Surrogate-model predictions

Compound & Space group & System & Theory & Remark & Result \\
\hline
InGaZnO4 & P2/m & Y on Ga's site next to interstitial N, an ordered alloy & ML-estimated HSE06 & shallow levels aren't counted & transition level above valence band (+2/+1) 0.99 eV \\
ferroelectric orthorhombic HfO2 & - & Mo–W complex (Mo_Hf–W_Hf) & surrogate HSE06 & shallow levels aren't counted & transition level above valence band (+4/+3) 2.45 eV \\
zincblende GaSb & - & Ge–S complex (Ge_Ga–S_Sb) & surrogate HSE06 & - & binding energy (positive if they attract) (between neutral defects) 0.63 eV \\
4H-SiC & - & Cu diffusing interstitially, q = -1 & ML-estimated r²SCAN & - & migration barrier 0.93 eV \\
rutile TiO2 & P42/mnm & Mo–Te complex (Mo_Ti–Te_O) & ML-HSE06 & shallow levels aren't counted & transition level below conduction band (+6/+4) 2.52 eV \\
CuAu-type In0.5Ga0.5As & - & Ag–Mn complex (Ag_In–Mn_In), alloy with ordered site occupancy & ML-predicted HSE06 & shallow levels aren't counted & transition level above valence band (-1/-2) 0.34 eV \\
baddeleyite (ZrO2) & - & Nb–Ti complex (Nb_Zr–Ti_Zr) & surrogate HSE06 & - & binding energy (positive if they attract) (Nb_Zr(-1) + Ti_Zr(-1) → Nb_Zr–Ti_Zr(-2)) -0.16 eV \\
cubic BAs & F-43m & S on As's site next to interstitial Cr & ML-HSE06 & shallow levels aren't counted & transition level above valence band (0/-1) 1.67 eV \\
diamond (C) & - & Co–H complex (Co_i–H_i) & surrogate HSE06 & - & binding energy (positive if they attract) (Co_i(+1) + H_i(-1) → Co_i–H_i(0)) 2.73 eV \\
ordered Hf0.5Zr0.5O2 & Pc & Li–Zr complex (Li_Zr–Zr_Hf), alloy with ordered site occupancy & ML-HSE06 & - & binding energy (positive if they attract) (between neutral defects) 0.2 eV \\
2H-WSe2 & - & P–Te complex (P_Se–Te_Se) & estimated HSE06 & shallow levels aren't counted & transition level above valence band (0/-1) 0.17 eV \\
zincblende ZnS & - & Be diffusing interstitially, q = +2 & ML-predicted HSE06 & - & migration barrier 0.83 eV \\